Estimates, from a fitted model

# ML-estimated fundamental band gap [electronvolts]
HfTe0.06S1.94 is 1.7
In0.56Ga0.44As is 0.73
Cu0.8742Ag0.0178Ga5.503Se7.605 is 1.9
Cu0.89Ge2.5Co0.1P2.5 is 1.0
BaNiSO is 1.0
Li2SnWO6 is 3.8
Na3Cu0.1Au0.9S2 is 2.5
In3PtGaS7 is 1.9
Na4Zn3TeS4 is 2.7
K2Ga3CuSe5.1Te0.9 is 1.6
NaAlS1.58Se0.42 (R-3m) is 3.8
K2Sc2WSe6 is 1.1
Rb0.96Na0.04ErO2 (R-3m) is 5.6
DyP2InO8 is 5.1
Bi1.99Ca0.01Se3 is 0.32
NaSnAsO4 is 3.8
Tl6Cd3FeGe3O13 is 2.3
La2Ba2O7 (Fd-3m, No. 227) is 4.1
InP0.99Bi0.01 is 1.3
Rh0.2Li0.8B3 is 1.7
Ga1.86Cu0.14Se2.8 is 2.0
SbZn2BiO6 is 2.8
RbLi2SbS4 is 2.7
Sb1.7Ta0.3SeI2O11 is 3.6